Estimated by a model fitted to DFT

According to ML-r2SCAN+rVV10, the body-centered cubic W(100)/HgPo(100) interface has a work of interfacial separation of 3.09 J m-2.

According to ML-r2SCAN+rVV10, the ThRh3(111)/Ho2O2Se(0001) interface (remark: this method failed a lab check: work of separation) has a work of interfacial separation of 1.6 J m-2.

At the ML-r2SCAN+rVV10 level, the LaPt2(110)/Pt(111) interface shows a work of interfacial separation of 3.73 J m-2.

At the ML-r2SCAN+rVV10 level, the Mn5Ge3(10-10)/LiZnN(100) interface (remark: this method failed a lab check: work of separation) shows a work of interfacial separation of 1.56 J m-2.

According to ML-r2SCAN+rVV10, the ScB2(11-20)/PaAs2(001) interface has a work of interfacial separation of 1.9 J m-2.

At the ML-r2SCAN+rVV10 level, Pb(001) on a LaPO4(010) substrate (remark: this method failed a lab check: a work of adhesion's change between two substrates) shows a work of separation (WoS) of 0.33 J m-2.

According to ML-r2SCAN+rVV10, the Ti8C5(01-15)/Ti2O(0001) interface has a work of interfacial separation of 4 J m-2.

According to ML-r2SCAN+rVV10, the Na2HgO2(110)/HgCdTe2(100) [zincblende (110)] interface has a work of interfacial separation of 0.42 J m-2.

At the ML-r2SCAN+rVV10 level, Sc(0001) on a BaSO4(100) substrate (remark: this method failed a lab check: a work of adhesion's change between two substrates) shows a work of separation (WoS) of 1.11 J m-2.

According to ML-r2SCAN+rVV10, the LaCu2(10-11)/YbSi2(10-11) interface has a work of interfacial separation of 2.01 J m-2.

At the ML-r2SCAN+rVV10 level, Im-3m Cs(100) on Fm-3m SnTe(100) (remark: this method failed a lab check: work of separation) shows a work of interfacial separation of 0.64 J m-2.

According to ML-r2SCAN+rVV10, the CoAl(110)/Au(100) interface has a work of interfacial separation of 3.08 J m-2.

According to ML-r2SCAN+rVV10, the trigonal La2O3(0001)/InN(0001)A interface has a work of interfacial separation of 2.03 J m-2.

According to ML-r2SCAN+rVV10, the Fe3Al2Si4(010)/TiSb2(110) interface has a work of interfacial separation of 2.28 J m-2.

According to ML-r2SCAN+rVV10, the CuSe2(101)/NiSi(111) interface has a work of interfacial separation of 1.75 J m-2.

According to ML-r2SCAN+rVV10, the Cu2CdSnTe4(101)/YPO4(100) interface has a work of interfacial separation of 0.38 J m-2.

At the ML-r2SCAN+rVV10 level, the WB(001)/NiB(010) interface shows a work of interfacial separation of 3.4 J m-2.

According to ML-r2SCAN+rVV10, the Cu3Al(100)/NdAlO3(10-11) interface (remark: this method failed a lab check: work of separation) has a work of interfacial separation of 1.08 J m-2.

According to ML-r2SCAN+rVV10, the Er(10-11)/Zr5Al3C(10-11) interface has a work of interfacial separation of 2.95 J m-2.

At the ML-r2SCAN+rVV10 level, the Sr(0001)/PdP2O6(210) interface (remark: this method failed a lab check: work of separation) shows a work of interfacial separation of 3.26 J m-2.

According to ML-r2SCAN+rVV10, the TiSe(10-10)/ZnSiO3(010) interface (remark: this method failed a lab check: work of separation) has a work of interfacial separation of 0.67 J m-2.

According to ML-r2SCAN+rVV10, the ThN(100)/Na2Te(110) interface (remark: this method failed a lab check: work of separation) has a work of interfacial separation of 0.6 J m-2.

According to ML-r2SCAN+rVV10, Im-3m Li(111) on I4/mcm Mo5Si3(110) has a work of interfacial separation of 2.5 J m-2.

At the ML-r2SCAN+rVV10 level, Nb(110) on a VB(111) substrate (remark: this method has passed no lab check, and failed one on pairs that react) shows a work of separation (WoS) of 4.73 J m-2.

According to ML-r2SCAN+rVV10, the LaH2(110)/HfIr3(100) interface has a work of interfacial separation of 2.55 J m-2.

At the ML-r2SCAN+rVV10 level, the NiAl(110)/rock-salt NbN(100) interface shows a work of interfacial separation of 2.02 J m-2.

According to ML-r2SCAN+rVV10, the V2O5(001)/Sr2NI(0001) interface has a work of interfacial separation of 0.15 J m-2.

At the ML-r2SCAN+rVV10 level, P-6m2 MoP(10-11) on P63/mmc NiAs(10-10) shows a work of interfacial separation of 2.24 J m-2.

According to ML-r2SCAN+rVV10, the FeAl3Si2(100)/Hf(10-10) interface has a work of interfacial separation of 3.69 J m-2.

According to ML-r2SCAN+rVV10, the WP2(010)/ZrRu(111) interface has a work of interfacial separation of 3.54 J m-2.

At the ML-r2SCAN+rVV10 level, the IrSi(011)/NbAu2(10-10) interface shows a work of interfacial separation of 3.94 J m-2.

At the ML-r2SCAN+rVV10 level, the Nb3Au(110)/ZrGe2(010) interface shows a work of interfacial separation of 3.87 J m-2.